Approximate values from a learned model for materials that may not exist (not simulated directly)

We ran ML-r²SCAN on CoSi2P9RuAu4 in P-1 and found that its modulus of rigidity is 62 GPa.
When Sr vacancy in SrTbSbTe in R3m (in the growth that favours it most) is calculated with ML-r2SCAN+rVV10 with HSE06 band edges (remark: further charges may be stable), the formation energy for E_F in the middle of the band gap is 1.6 eV.
When NiBaP2Se7 in C2 is calculated with ML-r²SCAN, the estimated energy band gap is 0.7 eV.
We ran ML-HSE06 on Ca3Lu2B4RuO14 in C2 and found that its electronic contribution to the dielectric constant is 3.4.
We ran ML-r2SCAN+rVV10 on CuZn(110) on TiSi-ended Ti5Si3(0001) (Mn5Si3 structure) (remark: this method failed a lab check) and found that its work of separation is 2.9 J/m2.
We ran ML-HSE06 with spin–orbit coupling on the interface of Ge0.96875Sn0.03125 with AlAs0.9375Sb0.0625, (001) orientation, at the in-plane lattice constant of InP (remark: this method failed a lab check) and found that its valence band offset ΔE_v (positive if lower in the second layer) is 1.0 eV.
We ran ML-r²SCAN on Cs6Rb4Sn5Te5O10 in P-1 and found that its electron band mass is 0.6 m_0.
When Ce2Hf2O5S2 in I4/mmm is calculated with ML-r²SCAN, the r2SCAN electronic dielectric constant is 5.3.
When ordered Ga0.25Al0.75Sb in P-43m is calculated with ML-r²SCAN, the average LTC at 300 K excluding isotope scattering, from r2SCAN Boltzmann transport calculations is 42 W/m·K.
We ran ML-r2SCAN+rVV10 on glassy Cu3H (density 1.836 g/cm³) (remark: a learned potential made the glass) and found that its formation energy is 0.2 eV per atom.
We ran ML-r²SCAN on intermetallic Zr3CrSn3Pt3 in I4/mmm and found that its estimated energy band gap is 0.0 eV.
When amorphous Zr53Hf37Ge10 oxide is calculated with ML-r2SCAN+rVV10 (remark: a learned potential made the glass), the mass density (ρ) is 6.9 g/cm3.